Surrogate-model predictions

Crystal  Functional  Remark  Work of separation W_sep [J m-2]
cubic HgF2 (111)/trigonal MgBe2N2 (0001) interface  estimated r2SCAN+rVV10  -  1.34
Fm-3m Al(111) on Pm-3n V3Ge(100)  estimated r2SCAN+rVV10  -  3.33
tetragonal NbRu (110)/tetragonal ZnF2 (100) interface  estimated r2SCAN+rVV10  this method failed a lab check: work of separation  1.88
cubic GaAs (100)/cubic AlP (100) interface  estimated r2SCAN+rVV10  -  2.49
P63/mmc BaNiO3(11-20) on R-3c AlF3(01-12)  estimated r2SCAN+rVV10  -  2.11
tetragonal In (001)/monoclinic LuTaO4 (11-1) interface  estimated r2SCAN+rVV10  this method failed a lab check: work of separation  0.38
cubic YRh2 (100)/cubic ThTe (110) interface  estimated r2SCAN+rVV10  -  3.03
P63/mmc CuS(0001) on P63/mmc Ti2AlN(0001)  estimated r2SCAN+rVV10  -  4.84
C2/c NdB3O6(10-1) on P-4m2 Si3Ge(110) [diamond structure (100)]  estimated r2SCAN+rVV10  -  0.59
trigonal AlPO4 (0001)/tetragonal Rb2HgO2 (101) interface  estimated r2SCAN+rVV10  -  0.57
orthorhombic NiB (110)/hexagonal Co (10-11) interface  estimated r2SCAN+rVV10  -  3.95
R-3m As(0001) on Pm-3m TlBr(100)  estimated r2SCAN+rVV10  this method failed a lab check: work of separation  0.22
cubic HoTl (100)/tetragonal AgAlTe2 (101) interface  estimated r2SCAN+rVV10  this method failed a lab check: work of separation  1.91
Au (111) deposited on Sr-terminated orthorhombic perovskite-type SrHfO3 (010)  estimated r2SCAN+rVV10  this method failed a lab check: a work of adhesion's change between two substrates  0.83
orthorhombic ScGe2 (010)/rhombohedral Ni3Se2 (10-11) interface  estimated r2SCAN+rVV10  -  1.89
Im-3m Ir3Ge7(100) on Cmcm InBr(010)  estimated r2SCAN+rVV10  this method failed a lab check: work of separation  0.77